Surrogate-model predictions

cubic LuPd(110) deposited on tetragonal Ti5Si4(101) was studied in surrogate r2SCAN+rVV10, where its work per unit area to separate the interface into two free surfaces equals 2.93 J m⁻².